Neural-network predictions.

Within ML-r2SCAN+rVV10, amorphous Ge0.67Nb0.33Ox (remark: a learned potential made the glass) is found to have a Young's modulus (Y) of 50.1 GPa.

The (1 1 2) surface of SrGe4Te5 (space group I4/mmm) (from the bulk band edges) was studied in ML-r2SCAN+rVV10, where its E_vac − E_VBM equals 4.16 eV.

Within ML-r2SCAN+rVV10 with HSE06 band edges, PtS2 monolayer supported on HfTe2 (remark: this method failed a lab check) is found to have an n-type Schottky barrier of 0.68 eV.

Within an ML model of the study of adsorption in HSE06+D4 (starting from r2SCAN's structures), the (10-10) surface of InVSe2 (space group P-6m2) is found to have a ΔE_ads(OH) at the HSE06-D4 level of -0.44 eV.

Within ML-r2SCAN, YAgAl3 (space group Cmcm) is found to have a plasma energy ħω_p of 4.07 eV.

Within ML-r2SCAN, Mn3Rh3Pt2 (space group Ibam) is found to have a K_0 of 190 GPa.

Within ML-r2SCAN+rVV10, amorphous La–Ta–Sb–S (17 at.% La, 16 at.% Ta, 17 at.% Sb and 50 at.% S) (remark: a learned potential made the glass) is found to have an E_form of -1.17 eV atom⁻¹.

monoclinic yttrium oxide hydroxide was studied in ML-r2SCAN, where its isotopically pure average lattice thermal conductivity at 300 K (r2SCAN, BTE) equals 8.5 W/(m·K).

The (11-26) surface of Pt2AuZn (space group R-3m) was studied in ML-r2SCAN, where its surface formation energy equals 1.43 J m-2.

amorphous Ge–Si–Te (10 at.% Ge, 29 at.% Si and 61 at.% Te) was studied in an ML model of a learned potential, where its density equals 4.36 g/cm³.

Co20Al3B7 (space group Fm-3m) was studied in ML-r2SCAN, where its K_0 equals 230 GPa.

Interstitial P in LiZnP (space group P4/nmm) (in the growth that favours it most) was studied in ML-r2SCAN with HSE06 band edges (remark: further charges may be stable), where its defect formation energy with E_F halfway between the VBM and CBM equals 2.88 eV.

A dilute Ba solute in bcc elemental tantalum was studied in ML-r2SCAN, where its solution energy referenced to the solute's elemental chemical potential equals 5.01 eV.

ScLuCu2O2Se2 (space group P4mm) was studied in ML-r2SCAN, where its estimated band gap E_g equals 1.51 eV.

Ag (111) bonded to KBr (001) (rock salt structure) was studied in ML-r2SCAN+rVV10 with HSE06 band edges, where its n-type Schottky barrier equals 2.42 eV.

BaLaHfN3 (space group P21/m) was studied in ML-r2SCAN (remark: without LO-TO splitting), where its highest-frequency Γ mode without LO–TO splitting equals 650 cm^-1.